Estimated by a model fitted to DFT

| formula | theory | remark | work of separation W_sep [J m⁻²] |
|---|---|---|---|
| Re(0001) on Ta-ended TaN(0001) (ε-TaN structure) | estimated r2SCAN+rVV10 | this method has passed no lab check, and failed one on pairs that react | 6 |
| BiS2 (10-1) covered by Rh (111) | estimated r2SCAN+rVV10 | this method failed a lab check: work of separation | 2.5 |